Surrogate-model predictions

Calculations on P63/mmc Zr(0001) on Fm-3m PbSe(111) with ML-r²SCAN+rVV10 (remark: this method failed a lab check: work of separation) yield a work of separation (WoS) of 2.38 J/m².
With ML-r²SCAN+rVV10, we obtain for ZnSb(001) on top of monoclinic ZrO₂(111) a work of separation (WoS) of 0.54 J/m².
With ML-r²SCAN+rVV10, we obtain for Li₃NbO₄(110) on top of cubic HfO₂(110) a work of separation (WoS) of 1.15 J/m².
With ML-r²SCAN+rVV10, we obtain for Fm-3m CdO(100) on F-43m AlP(100) a work of separation (WoS) of 1.79 J/m².
Calculations on P42/mnm MoO2(001) on Pm-3m HfRu(100) with ML-r²SCAN+rVV10 yield a work of separation (WoS) of 4.39 J/m².
Calculations on Pd₄Se(100) on top of CoAl₂O₄(110) with ML-r²SCAN+rVV10 (remark: this method failed a lab check: work of separation) yield a work of separation (WoS) of 1.62 J/m².
With ML-r²SCAN+rVV10, we obtain for M′-fergusonite-structured YTaO₄(010) with a Co(0001) overlayer (remark: this method failed a lab check: a work of adhesion's change between two substrates) an interfacial cleavage energy of 0.95 J/m².
With ML-r²SCAN+rVV10, we obtain for FeCo(110) on top of ZrCoBi(110) (remark: this method failed a lab check: work of separation) a work of separation (WoS) of 3.18 J/m².
Calculations on Ti₂GaC(0001) on top of Pt₂Te₃(0001) with ML-r²SCAN+rVV10 yield a work of separation (WoS) of 2.57 J/m².
Calculations on LaSb(100) on top of ZrSi₂(010) with ML-r²SCAN+rVV10 yield a work of separation (WoS) of 1.59 J/m².
With ML-r²SCAN+rVV10, we obtain for Cmcm TaB(010) on P4/mcc NbTe4(100) a work of separation (WoS) of 2.54 J/m².
With ML-r²SCAN+rVV10, we obtain for Ti₂AlN(0001) on top of RbBr(100) (remark: this method failed a lab check: work of separation) a work of separation (WoS) of 0.44 J/m².
With ML-r²SCAN+rVV10, we obtain for P63/mmc Zr(10-10) on I41/a CaMoO4(101) (remark: this method failed a lab check: work of separation) a work of separation (WoS) of 1.95 J/m².
With ML-r²SCAN+rVV10, we obtain for LiZn(111) on top of BaMg₂P₂(0001) (remark: this method failed a lab check: work of separation) a work of separation (WoS) of 1.34 J/m².
With ML-r²SCAN+rVV10, we obtain for CoSi(110) on top of Ta₃B₂(100) a work of separation (WoS) of 5.22 J/m².
Calculations on VNi₃(101) on top of YbSi₂(10-11) with ML-r²SCAN+rVV10 yield a work of separation (WoS) of 3.71 J/m².